Crystal & Space group & Theory & Result \\
\hline
Cs3NpO4(OH)2·3H2O & C2/c, #15 & ML-r²SCAN and HSE06 & optical permittivity ε_opt 2.59 \\
FrRb2F8 & C2/m, #12 & ML-PBEsol+U & optical permittivity ε_opt 2.61 \\
KC6HO4Cl2·2H2O & P2_1/c, #14 & ML-r²SCAN+rVV10 and HSE06 & optical permittivity ε_opt 3.26 \\
Be4Ba3Si4B4O21 & P2_1, #4 & ML-r²SCAN & optical permittivity ε_opt 2.93 \\
magnesium orthotellurate & P2_1/c, #14 & ML-r²SCAN and HSE06 & optical permittivity ε_opt 3.16 \\
Al3Hf6LaCa6O24 & Cm, #8 & ML-r²SCAN & optical permittivity ε_opt 3.90 \\
C5H8N2S & P-1, #2 & ML-r²SCAN & optical permittivity ε_opt 2.96 \\
CoMg2O4 & Fd-3m, #227 & ML-HSE06 & optical permittivity ε_opt 4.30 \\
CeCsCl5 & C2/c, #15 & ML-r²SCAN & optical dielectric constant calculated with r2SCAN 3.16 \\
Cr3Zn2Al3K2O12 & Fm-3m, #225 & ML-r²SCAN & optical permittivity ε_opt 3.88 \\
CaRbI3 & Pnma, #62 & ML-HSE06 & optical permittivity ε_opt 3.23 \\
LaNaZnAs2 & P2/m & ML-r²SCAN & optical dielectric constant calculated with r2SCAN 10.7 \\
TlY2Ra3O5F3 & P-1, #2 & ML-HSE06 & optical permittivity ε_opt 3.54 \\
TaCa2N3 & C2/c, #15 & ML-HSE06 & optical permittivity ε_opt 5.34 \\
FrSi & F-43m, #216 & ML-HSE06+D3 & optical permittivity ε_opt 6.37 \\
PtBiAgS3 & P2_12_12_1, #19 & ML-HSE06 & optical permittivity ε_opt 10.7 \\
TiTa3P6O24 & P1, #1 & ML-HSE06 & optical permittivity ε_opt 2.96 \\
RhSrF6 & P-1, #2 & ML-HSE06 & optical permittivity ε_opt 2.80 \\
In2Hf2Sr2S9 & Pmc2_1, #26 & ML-r²SCAN & optical dielectric constant calculated with r2SCAN 6.19 \\
barium tungstate & Cmmm, #65 & ML-HSE06, on the structure from r²SCAN+U & optical permittivity ε_opt 3.81 \\
Ag2Zn3AlScTe5Se2 & I-4, #82 & ML-r²SCAN and r²SCAN+rVV10 & optical permittivity ε_opt 7.53 \\
Ac2H2SeS & P-3m1, #164 & ML-HSE06 & optical permittivity ε_opt 5.80 \\
Ba3Ta2O8 & R-3m & ML-HSE06 & optical permittivity ε_opt 3.32 \\
PdBaC2 & P4_1, #76 & ML-r²SCAN & optical dielectric constant calculated with r2SCAN 8.8 \\
RhAlNb2O8 & P2_12_12, #18 & ML-HSE06, on the structure from r²SCANh & electronic contribution to the relative permittivity at the HSE06 level 5.65 \\
Na2Al5B5Pb2O18 & C2/m, #12 & ML-HSE06 & optical permittivity ε_opt 2.70 \\
CdHg2S3 & C2, #5 & ML-r²SCAN & optical dielectric constant calculated with r2SCAN 6.72 \\
CaNa3F7 & Cm, #8 & ML-HSE06 & optical permittivity ε_opt 2.03 \\
Au3In2AlS6 & P-1, #2 & ML-HSE06 & optical permittivity ε_opt 6.09 \\
Tm2PbS4 & Pmn2_1, #31 & ML-r²SCAN and HSE06 & optical permittivity ε_opt 6.96 \\
C9H13Cl3N2O & P-1, #2 & ML-HSE06 & optical permittivity ε_opt 2.75 \\
Ga3KAs2S2 & P-4m2, #115 & ML-r²SCAN & optical dielectric constant calculated with r2SCAN 7.10 \\